Estimates for ideal, clean interfaces

[surrogate r²SCAN+rVV10] LaNi2 (111)/tin monosulfide (100) stack (remark: this method failed a lab check: work of separation): interfacial work of separation = 1.9 J/m^2
[surrogate r²SCAN+rVV10] P4132 Nb3Al2C(110) on Fm-3m Ag(111): interfacial work of separation = 2.6 J/m^2
[surrogate r²SCAN+rVV10] nickel germanide (001)/ZnPtF6 (01-12) stack (remark: this method failed a lab check: work of separation): interfacial work of separation = 0.9 J/m^2
[surrogate r²SCAN+rVV10] P3121 IrGe4(0001) on P63/mmc Ru(0001): interfacial work of separation = 3.6 J/m^2
[surrogate r²SCAN+rVV10] P6/mmm ThIr5(0001) on P63/mmc MoTe2(0001) (remark: this method failed a lab check: work of separation): interfacial work of separation = 1.9 J/m^2
[surrogate r²SCAN+rVV10] Ba3Nb2O8 (0001)/CaO2H2 (0001) stack: interfacial work of separation = 0.8 J/m^2
[surrogate r²SCAN+rVV10] SrPd2 (111)/VRh3 (110) stack: interfacial work of separation = 3.1 J/m^2
[surrogate r²SCAN+rVV10] platinum(II) sulfide (001)/lanthanum phosphide (100) stack: interfacial work of separation = 1.1 J/m^2
[surrogate r²SCAN+rVV10] iridium (100)/Ag2SiS3 (001) stack (remark: this method failed a lab check: work of separation): interfacial work of separation = 1.7 J/m^2
[surrogate r²SCAN+rVV10] strontium telluride (100)/cubic germanium telluride (100) stack: interfacial work of separation = 0.4 J/m^2
[surrogate r²SCAN+rVV10] NiAl(110) on YF3(111) (β-YF3 structure) (remark: this method failed a lab check: a work of adhesion's change between two substrates): interfacial work of separation = 0.7 J/m^2
[surrogate r²SCAN+rVV10] lithium triborate (100)/gadolinium aluminate (100) stack: interfacial work of separation = 2.2 J/m^2
[surrogate r²SCAN+rVV10] Pm-3m NdCd(110) on Fd-3m PrPt2(110): interfacial work of separation = 3 J/m^2
[surrogate r²SCAN+rVV10] interface between CuAu (101) and PdCoO2 (01−11) (remark: this method has passed no lab check, and failed one on pairs that react): interfacial work of separation = 1.8 J/m^2
[surrogate r²SCAN+rVV10] zirconium disilicide (021)/TmMg (100) stack: interfacial work of separation = 3 J/m^2
[surrogate r²SCAN+rVV10] Nb2B3 (010)/Mo3Te4 (10-11) stack: interfacial work of separation = 2.3 J/m^2
[surrogate r²SCAN+rVV10] Pmmn Cu3Sn(021) on I4/mcm CoSn2(100): interfacial work of separation = 1.6 J/m^2
[surrogate r²SCAN+rVV10] Cr5B3 (112)/copper (100) stack: interfacial work of separation = 3.7 J/m^2
[surrogate r²SCAN+rVV10] ytterbium disilicide (10-11)/Mn2Au (103) stack: interfacial work of separation = 2.2 J/m^2
[surrogate r²SCAN+rVV10] nickel (111)/indium phosphide (100) stack (remark: this method failed a lab check: work of separation): interfacial work of separation = 2.6 J/m^2
[surrogate r²SCAN+rVV10] niobium diarsenide (20-1)/chromium triiodide (0001) stack (remark: this method failed a lab check: work of separation): interfacial work of separation = 0.4 J/m^2
[surrogate r²SCAN+rVV10] Pm-3m Fe4N(111) on P-31m Ta2N(11-2-1): interfacial work of separation = 4.3 J/m^2
[surrogate r²SCAN+rVV10] Cmcm CaAg(001) on I4/mcm Ta2B(001): interfacial work of separation = 2.3 J/m^2
[surrogate r²SCAN+rVV10] P4/mmm TiAl(101) on Pmc21 AlGaN2(100) [wurtzite (11-20)] (remark: this method failed a lab check: work of separation): interfacial work of separation = 2.7 J/m^2
[surrogate r²SCAN+rVV10] titanium (0001)/BaNb4O6 (001) stack: interfacial work of separation = 2.9 J/m^2
[surrogate r²SCAN+rVV10] rhodium silicide (110)/aluminum phosphide (110) stack (remark: this method failed a lab check: work of separation): interfacial work of separation = 1.5 J/m^2
[surrogate r²SCAN+rVV10] Fm-3m ScS(100) on Pm-3m CsPbF3(100) (remark: this method failed a lab check: work of separation): interfacial work of separation = 0.5 J/m^2
[surrogate r²SCAN+rVV10] hafnium triselenide (001)/SrCaSn (100) stack: interfacial work of separation = 1.1 J/m^2
[surrogate r²SCAN+rVV10] cobalt monosilicide (100)/TaRuSb (100) stack (remark: this method failed a lab check: work of separation): interfacial work of separation = 3 J/m^2
[surrogate r²SCAN+rVV10] Pm-3n Nb3Sn(110) on R3c BiAlO3(11-20) (remark: this method failed a lab check: work of separation): interfacial work of separation = 3.9 J/m^2
[surrogate r²SCAN+rVV10] TiRu (100)/discandium carbide (0001) stack: interfacial work of separation = 3.7 J/m^2
[surrogate r²SCAN+rVV10] Pt2B (0001)/ZrIr3 (111) stack: interfacial work of separation = 4.2 J/m^2